Machine-learning estimates, not calculations

* hexagonal Nb2GaC(0001)/cubic LaSn3(111) stack: ML-predicted r2SCAN+rVV10 work of separation 3.1 J/m²
* tetragonal Ta3B2(100)/tetragonal CdSnAs2(101) stack: ML-predicted r2SCAN+rVV10 (remark: this method failed a lab check: work of separation) work of separation 2.6 J/m²
* fcc Cu(100)/orthorhombic YGe3(021) stack: ML-predicted r2SCAN+rVV10 work of separation 2.3 J/m²
* orthorhombic BaB2Se6(001)/orthorhombic PtO2(010) stack: ML-predicted r2SCAN+rVV10 work of separation 0.9 J/m²
* cubic LaCd(110)/monoclinic Ni5Ge3(110) stack: ML-predicted r2SCAN+rVV10 work of separation 2.8 J/m²
* rutile-type IrO2(110)/hexagonal Mo2GaC(10-10) stack: ML-predicted r2SCAN+rVV10 work of separation 2.4 J/m²
* tetragonal PbTiO3(100)/cubic Li2Se(110) stack: ML-predicted r2SCAN+rVV10 work of separation 1 J/m²
* R-3m Ti5Al2C3(0001) on R-3 Ba2BiSbO6(0001): ML-predicted r2SCAN+rVV10 (remark: this method failed a lab check: work of separation) work of separation 4.2 J/m²
* hexagonal Dy(10-10)/orthorhombic ThS2(001) stack: ML-predicted r2SCAN+rVV10 (remark: this method failed a lab check: work of separation) work of separation 1.9 J/m²
* Pm-3m YbHg(111) on 4H SiC(10-10): ML-predicted r2SCAN+rVV10 (remark: this method failed a lab check: work of separation) work of separation 2.4 J/m²
* film of Cu3Au(111) on TiAl-terminated Ti3AlC(111): ML-predicted r2SCAN+rVV10 (remark: this method has passed no lab check, and failed one on pairs that react) work of separation 3.6 J/m²
* cubic HfN(100)/tetragonal Sn(110) stack: ML-predicted r2SCAN+rVV10 work of separation 1.5 J/m²
* cubic Nb3Sn(110)/cubic LaPt2(110) stack: ML-predicted r2SCAN+rVV10 work of separation 4.6 J/m²
* full-Heusler Co2FeAl(110)/P-Ti3AlC(100) stack: ML-predicted r2SCAN+rVV10 work of separation 3.9 J/m²
* trigonal Ti3O(0001)/TiAl3-type NbGa3(001) stack: ML-predicted r2SCAN+rVV10 work of separation 4.2 J/m²
* cubic SrTl(100)/tetragonal LaCuOSe(102) stack: ML-predicted r2SCAN+rVV10 (remark: this method failed a lab check: work of separation) work of separation 1.1 J/m²
* body-centered cubic Ta(110)/tetragonal ZrSiSe(001) stack: ML-predicted r2SCAN+rVV10 work of separation 2.1 J/m²
* TaN(10-10) (P-62m)/loellingite FeAs2(010) stack: ML-predicted r2SCAN+rVV10 (remark: this method failed a lab check: work of separation) work of separation 3.3 J/m²
* I41/amd WB(001) on P42/mnm FeGa3(101): ML-predicted r2SCAN+rVV10 (remark: this method failed a lab check: work of separation) work of separation 3.2 J/m²
* cubic HfC(100)/cubic LaP(100) stack: ML-predicted r2SCAN+rVV10 (remark: this method failed a lab check: work of separation) work of separation 1 J/m²
* tetragonal CoPt(001)/trigonal MgCl2(0001) stack: ML-predicted r2SCAN+rVV10 (remark: this method failed a lab check: work of separation) work of separation 0.2 J/m²
* monoclinic As2Se3(010)/half-Heusler TmNiSb(110) stack: ML-predicted r2SCAN+rVV10 work of separation 1.3 J/m²
* body-centered cubic Nb(110)/cubic Rb3AuO(110) stack: ML-predicted r2SCAN+rVV10 (remark: this method failed a lab check: work of separation) work of separation 0.3 J/m²
* cubic Fe(110)/cubic ZnGa2O4(110) stack: ML-predicted r2SCAN+rVV10 (remark: this method failed a lab check: work of separation) work of separation 2 J/m²